Estimated by a model fitted to DFT

ML-estimated HSE06 run on alpha-quartz SiO2, V_Si-F_i pair (remark: shallow levels aren't counted) finished: ε(-1/-3) referenced to the valence band edge = 5.03 eV
estimated HSE06 run on C-type Y2O3, complex of Fe in place of one Y atom and Zr at an Y site (remark: shallow levels aren't counted) finished: +3/+2 level, VBM-referenced = 0.27 eV
surrogate HSE06 run on ceria (CeO2) (space group Fm-3m), Re atom occupying a Ce site next to Zr in place of one Ce atom (remark: shallow levels aren't counted) finished: E(+2/+1) − E_VBM = 2.7 eV
ML-estimated HSE06 run on wurtzite GaN (space group P63mc), Hf on Ga's site next to a vacancy of Ga (remark: shallow levels aren't counted) finished: +1/0 charge-state transition energy above the VBM = 0.79 eV
ML-HSE06 run on wurtzite AlN, As_N-V_Al pair (remark: shallow levels aren't counted) finished: transition level above valence band (-1/-2) = 3.56 eV
ML-estimated HSE06 run on cubic Sc2O3, nearest-neighbor pair of substitutional silicon on the oxygen sublattice and hafnium replacing a scandium atom (remark: shallow levels aren't counted) finished: +5/+3 charge-state transition energy above the VBM = 2.47 eV
surrogate HSE06 run on monoclinic ZrO2, nearest-neighbour pair of substitutional Hf on the Zr site and substitutional Sn on the Zr site (remark: shallow levels aren't counted) finished: position of the 0/-2 level above the VBM = 4.18 eV
ML-predicted HSE06 run on α-Al2O3, extra, interstitial copper atom beside potassium at an aluminum site (remark: shallow levels aren't counted) finished: 0/-1 charge-state transition energy above the VBM = 3.7 eV
ML-predicted HSE06 run on diamond-cubic Ge, nearest-neighbor pair of interstitial potassium and interstitial hydrogen (remark: shallow levels aren't counted) finished: energy of the +2/0 transition above the valence band top = 0.04 eV
ML-HSE06 run on hafnon (HfSiO4), first-neighbour pair formed by substitutional Lu on the Hf site and La occupying one Si site (remark: shallow levels aren't counted) finished: E(+1/0) − E_VBM = 0.59 eV
surrogate HSE06 run on β-Si3N4, S_N-Y_Si complex (remark: shallow levels aren't counted) finished: (+2/+1) level measured from the valence band maximum = 0.01 eV
estimated HSE06 run on monoclinic HfO2 (space group P21/c), Te on O's site next to Y on Hf's site (remark: shallow levels aren't counted) finished: transition level for +7/+5 relative to the VBM = 0.6 eV
ML-HSE06 run on cubic BN, Ta_B substitution beside Br at a N site (remark: shallow levels aren't counted) finished: 0/-1 charge-state transition energy above the VBM = 5.34 eV
ML-predicted HSE06 run on Hf0.5Zr0.5O2 in hafnia's polar orthorhombic form, with Hf and Zr in alternate (001) planes, first-neighbour pair formed by an extra Mn atom between lattice sites and Re at a site normally held by Hf (remark: shallow levels aren't counted) finished: thermodynamic +4/+3 level above the valence band = 2.3 eV
surrogate HSE06 run on rutile SnO2, C_O-F_O pair (remark: shallow levels aren't counted) finished: transition level above valence band (+5/+3) = 1.11 eV
ML-estimated HSE06 run on wurtzite BeO (space group P63mc), Cl on O's site next to Ga on Be's site (remark: shallow levels aren't counted) finished: 0/-2 ionization level above the VBM = 8.05 eV
ML-predicted HSE06 run on diamond, O_C-C_i pair (remark: shallow levels aren't counted) finished: E(+1/0) − E_VBM = 1.33 eV
surrogate HSE06 run on zinc-blende GaAs (space group F-43m), Cu interstitial beside Y substituting for Ga (remark: shallow levels aren't counted) finished: ε(+1/-1) above the valence band maximum = 1.33 eV
ML-HSE06 run on silicon, complex of a chlorine atom at an interstitial site and interstitial copper (remark: shallow levels aren't counted) finished: transition level above valence band (+2/+1) = 0.47 eV
ML-predicted HSE06 run on 4H-SiC, Sc_C substitutional defect next to B on the Si sublattice (remark: shallow levels aren't counted) finished: +1/0 level relative to the VBM = 1.1 eV
ML-HSE06 run on zinc-blende CdTe (space group F-43m), one K atom in an interstitial position in the first coordination shell of a single H interstitial (remark: shallow levels aren't counted) finished: +2/0 ionization level above the VBM = 0.95 eV
estimated HSE06 run on litharge-type SnO, aluminum substituting for tin next to a tantalum atom occupying a tin site (remark: shallow levels aren't counted) finished: transition level above valence band (+1/0) = 0.07 eV
surrogate HSE06 run on periclase (MgO), defect pair of the vanadium interstitial and the magnesium vacancy (remark: shallow levels aren't counted) finished: (0/1+) charge transition level above the VBM = 3.38 eV
ML-estimated HSE06 run on 2H-MoS2, Ag on Mo's site next to Re on Mo's site (remark: shallow levels aren't counted) finished: transition level above valence band (-1/-2) = 1.04 eV